Learned estimates of DFT results for known or invented materials (not first-principles results).

ML-r2SCAN with hybrid band edges gives a-Be₀.₈Hf₀.₂O₁.₂ on top of Si (remark: a learned potential made the glass; this method failed a lab check) an electron barrier of 2.2 eV.

ML-r2SCAN with hybrid band edges predicts that a-Hf₀.₆La₀.₄O₁.₈ on top of GaN (remark: a learned potential made the glass; this method failed a lab check) has an electron barrier of 1.9 eV.

ML-r2SCAN with hybrid band edges gives a-Si₂Ta₂O₉ on top of 1L-WSe₂ (remark: a learned potential made the glass; this method failed a lab check) an electron barrier of 0.5 eV.

ML-r2SCAN with hybrid band edges gives a-HfTiO₄ on top of 4H-SiC (remark: a learned potential made the glass; this method failed a lab check) an electron barrier of 0.0 eV.

ML-r2SCAN with hybrid band edges predicts that a-CaHfO₃ on top of InP (remark: a learned potential made the glass; this method failed a lab check) has an electron barrier of 2.6 eV.

ML-r2SCAN with hybrid band edges predicts that a-Hf₀.₆B₀.₄O₁.₈ on top of AlGaAs₂ (remark: a learned potential made the glass; this method failed a lab check) has an electron barrier of 1.7 eV.

ML-r2SCAN with hybrid band edges predicts that a-TaO₁.₅₂N₀.₆₅ on top of 1L-MoS₂ (remark: a learned potential made the glass; this method failed a lab check) has an electron barrier of 0.7 eV.

ML-r2SCAN with hybrid band edges predicts that a-Mg₀.₈Si₀.₂O₁.₂ on top of InGaP₂ (remark: a learned potential made the glass; this method failed a lab check) has an electron barrier of 2.0 eV.

ML-r2SCAN with hybrid band edges gives a-Sc₂Si₂O₇ on top of 1L-WSe₂ (remark: a learned potential made the glass; this method failed a lab check) an electron barrier of 1.8 eV.

ML-r2SCAN with hybrid band edges predicts that a-Fe₀.₇Ga₀.₃O₁.₅ on top of GaAs (remark: a learned potential made the glass; this method failed a lab check) has an electron barrier of 0.8 eV.

ML-r2SCAN with hybrid band edges predicts that amorphous Nb0.8P0.2O2.5 on monolayer WS2 (remark: a learned potential made the glass; this method failed a lab check) has an electron barrier of -0.1 eV.

ML-r2SCAN with hybrid band edges gives a-Mg₀.₈Pr₀.₂O₁.₁ on top of GaAs (remark: a learned potential made the glass; this method failed a lab check; 4f levels left out) an electron barrier of 1.7 eV.